Estimates, from a fitted model

For each compound: ML-estimated room-temperature thermal conductivity [W/(m K)]; ML-estimated modulus of compression [GPa]; ML-estimated characteristic Debye temperature [K]
Tl₃CuTe₂ is 0.52 25.5 122
Ca₂MgP₂ is 2.96 53 415
Si₂I₂O₃ is 2.38 18.7 207
ZrPbNi is 7.4 119 330
SiPtFe₂ is 20.8 214 328
TiCoP (F-43m, No. 216) is 14.1 197 614
CoSeS is 6.7 93 395
Ti₃N₄ is 7.1 252 768
TmSbPd is 3.04 100 269
NbCr1.92Fe0.08 is 21.3 230 454
Pb5S2I4.8F1.2 is 0.336 22.7 122
Li₃CaF₅ is 3.85 61 550
Cu₃NbS₃.₉₃Se₀.₀₇ is 3.82 43.1 289
Ba₂ScClO₃ is 2.07 75 323
KY₀.₈₆Sm₀.₁₄F₄ is 2.86 57 347
MnMg₂Bi₂ (P-3m1, No. 164) is 2.26 35.6 173
ZrH₃CB₀.₀₄O₄.₉₆ (Cmce, No. 64) is 2.21 44.2 397
BiGeSe₃ (P-31m, No. 162) is 0.95 38.0 184
Ta₂PdO₆ is 7.0 211 426
LuPSe4 is 2.12 33.5 184
LaMo₃.₆Cd₂.₄S₈ is 1.55 76 274
Gd2.99Pb0.01Fe5O12 is 4.58 157 496
MoSe₀.₁₆O₁.₈₄ is 10.0 202 516
InSiZn₃ is 24.9 65 258
Bi₄SbClO₈ (Pna2₁, No. 33) is 0.88 55 232
LuZn₃P₃ is 3.94 77 350
NaTl₂I₃ is 0.283 15.6 109
Gd2.9Pb0.1Fe5O12 is 4.12 156 487
SrNb₃Sb₄ (Fmmm, No. 69) is 5.1 89 259
In2CoO4 is 7.8 177 421
Rb₃VSe₄ is 0.73 16.8 141
MnNbTe3 is 1.81 37.4 166